Estimated by a model fitted to DFT

crystal & space group & case & theory & result \\
\hline
ferroelectric orthorhombic hafnium oxide & - & Ti_Hf-Be_Hf & ML-estimated HSE06 hybrid DFT & binding energy (positive if they attract) (between neutral defects) 0.55 eV \\
wurtzite GaN & P63mc & C on N's site next to interstitial C & ML-estimated HSE06 hybrid DFT & binding energy (positive if they attract) (C_N(-1) + C_i(+1) → C_N–C_i(0)) 1.61 eV \\
diamond cubic silicon & Fd-3m, #227 & P_Si-Ga_Si & surrogate HSE06 hybrid DFT & binding energy (positive if they attract) (between neutral defects) 1.93 eV \\
4H-silicon carbide & P63mc, #186 & Cl_i-Si_C & ML-HSE06 hybrid DFT & binding energy (positive if they attract) (between neutral defects) 0.62 eV \\
alpha-quartz SiO2 & P3221 & As on Si's site next to Ca on Si's site & ML-predicted HSE06 hybrid DFT & binding energy (positive if they attract) (As_Si(+1) + Ca_Si(-1) → As_Si–Ca_Si(0)) 1.81 eV \\
α-Al2O3 & R-3c & Hf on Al's site next to Li on Al's site & estimated HSE06 hybrid DFT & binding energy (positive if they attract) (Hf_Al(+1) + Li_Al(-1) → Hf_Al–Li_Al(0)) 0.96 eV \\